Q: What does ML-r2SCAN+rVV10 with HSE06 band edges give for P21/c La2SiO5(010) on F-43m ScPdSb(110)?
A: The barrier height for holes going from the film to the substrate is -4.29 eV.

Task: estimate the ML-r2SCAN+rVV10 with HSE06 band edges result for the hexagonal CaP(10-10)/triclinic In4Sn3O12(01-1) heterojunction.
Answer: barrier height for holes going from the film to the substrate 3.15 eV

Q: What does ML-r2SCAN+rVV10 with HSE06 band edges give for the orthorhombic InVO4(001)/hexagonal ZnO(10-10) heterojunction?
A: The barrier height for holes going from the film to the substrate is -0.98 eV.

Task: estimate the ML-r2SCAN+rVV10 with HSE06 band edges result for the trigonal SrMg2N2(10-11)/cubic InAs(111)A heterojunction, coincidence cell 2.
Answer: barrier height for holes going from the film to the substrate -0.59 eV

Task: estimate the ML-r2SCAN+rVV10 with HSE06 band edges result for the rhombohedral RbLuS2(0001)/orthorhombic Bi2O2S(021) heterojunction.
Answer: barrier height for holes going from the film to the substrate 1.30 eV

Task: estimate the ML-r2SCAN+rVV10 with HSE06 band edges result for the cubic YNiBi(110)/cubic ScPtSb(110) heterojunction, coincidence cell 2.
Answer: barrier height for holes going from the film to the substrate -0.21 eV

Q: What does ML-r2SCAN+rVV10 with HSE06 band edges give for the orthorhombic AlInN2(100) [wurtzite (11-20)]/double perovskite Ca3WO6(10-1) heterojunction?
A: The barrier height for holes going from the film to the substrate is 1.87 eV.

Task: estimate the ML-r2SCAN+rVV10 with HSE06 band edges result for the rhombohedral RbPrSe2(10-11)/fluorite CaF2(111) heterojunction (remark: 4f levels left out).
Answer: barrier height for holes going from the film to the substrate 4.77 eV

Q: What does ML-r2SCAN+rVV10 with HSE06 band edges give for the cubic FeSi(110)/cubic Th3P4(100) heterojunction?
A: The barrier height for holes going from the film to the substrate is -0.08 eV.

Task: estimate the ML-r2SCAN+rVV10 with HSE06 band edges result for the cubic Xe(110)/tetragonal Ba2ZnN2(110) heterojunction.
Answer: barrier height for holes going from the film to the substrate -4.81 eV

Task: estimate the ML-r2SCAN+rVV10 with HSE06 band edges result for the trigonal Li2CeP2(0001)/trigonal SiO2(10-10) heterojunction.
Answer: barrier height for holes going from the film to the substrate 3.51 eV

Q: What does ML-r2SCAN+rVV10 with HSE06 band edges give for the rhombohedral RbLuSe2(10-14)/tetragonal CaMoO4(112) heterojunction?
A: The barrier height for holes going from the film to the substrate is 3.44 eV.